La2MnTiO6 [P21/c]
functional: ML-HSE06
birefringence: 0.03

AuSbS2 [P21/c]
functional: ML-r²SCAN
strongest infrared line: 229 cm-1